The ML-estimated Debye characteristic temperature of LaRhV4Ge2 has a value of 377 K. The ML-estimated Debye characteristic temperature of BaAuSi3 has a value of 409 K. The ML-estimated Debye characteristic temperature of ZrNi2Ge has a value of 356 K. The ML-estimated Debye characteristic temperature of CeAlS3 has a value of 339 K. The ML-estimated Debye characteristic temperature of GdPd2S (Pnma, orthorhombic) has a value of 208 K. The ML-estimated Debye characteristic temperature of Sr2Co2CuAs2O2 (I4/mmm, tetragonal) has a value of 248 K. The ML-estimated Debye characteristic temperature of CeCo2Ga2N has a value of 366 K. The ML-estimated Debye characteristic temperature of ScRh2 has a value of 391 K. The ML-estimated Debye characteristic temperature of V0.62Ta0.38 has a value of 284 K. The ML-estimated Debye characteristic temperature of CrAuSe2 has a value of 208 K.